# Surrogate-model predictions for real and hypothetical materials (not simulated directly)

Pt2Si on 6H-SiC(0001) was studied in ML-r2SCAN, where its areal energy density of the interface equals 1.3 J/m^2. Within ML-r2SCAN, ScGa in contact with H-terminated diamond (100) is found to have an areal energy density of the interface of 1.5 J/m^2. Within ML-r2SCAN, Nb3Au on CdSe(10-10) is found to have an areal energy density of the interface of 0.6 J/m^2. Within ML-r2SCAN, VNi3 in contact with c-BN (001) is found to have an areal energy density of the interface of 3.7 J/m^2. Within ML-r2SCAN, VNi2 in contact with BP (110) is found to have an areal energy density of the interface of 1.4 J/m^2. Within ML-r2SCAN, Hf5Ge3 in contact with Ge (100) is found to have an areal energy density of the interface of 0.8 J/m^2. Within ML-r2SCAN, Ti2Ga3 in contact with Si (111) is found to have an areal energy density of the interface of 0.8 J/m^2. Be5Au in contact with GaN (0001) was studied in ML-r2SCAN, where its areal energy density of the interface equals -0.7 J/m^2. BaGe6 in contact with Si (100), with Zn segregated at the interface was studied in ML-r2SCAN, where its areal energy density of the interface equals 0.2 J/m^2. Within ML-r2SCAN, Pd2Ga on H-terminated diamond(111) is found to have an areal energy density of the interface of 0.2 J/m^2. Within ML-r2SCAN, ScH2 in contact with GaP (100) is found to have an areal energy density of the interface of 0.0 J/m^2. Within ML-r2SCAN, K on β-Ga2O3(100) is found to have an areal energy density of the interface of -1.2 J/m^2. IrGe in contact with Ge (111) was studied in ML-r2SCAN, where its areal energy density of the interface equals 0.7 J/m^2. Within ML-r2SCAN, LaIr5 in contact with AlGaN2 (0001) is found to have an areal energy density of the interface of 0.5 J/m^2. Within ML-r2SCAN, Ru2P in contact with Si (111), with H segregated at the interface is found to have an areal energy density of the interface of 0.2 J/m^2. VP4 in contact with Ge (110) was studied in ML-r2SCAN, where its areal energy density of the interface equals 1.0 J/m^2. Within ML-r2SCAN, NbSi2 in contact with c-BN (110) is found to have an areal energy density of the interface of 4.0 J/m^2. Within ML-r2SCAN, Sc5Sn3 in contact with AlAs (110) is found to have an areal energy density of the interface of -0.2 J/m^2. Pt3Sn on InAlP2(110) was studied in ML-r2SCAN, where its areal energy density of the interface equals 0.0 J/m^2. YRh5 in contact with SiGe (110) was studied in ML-r2SCAN, where its areal energy density of the interface equals -2.5 J/m^2. Within ML-r2SCAN, Ba on GaAs(001) is found to have an areal energy density of the interface of -2.4 J/m^2. Within ML-r2SCAN, NiBi2 in contact with ZnS (001) is found to have an areal energy density of the interface of 0.6 J/m^2. PtBi in contact with diamond (110) was studied in ML-r2SCAN, where its areal energy density of the interface equals 4.5 J/m^2. CaAu5 on Ga2AsSb(110) was studied in ML-r2SCAN, where its areal energy density of the interface equals 0.1 J/m^2.